{"formula": "rhombohedral BaSrPdCu", "sg": "R3m, #160", "case": "(11-20) surface plane", "xc": "ML-r2SCAN+rVV10", "E_vac − EF [eV]": 2.59}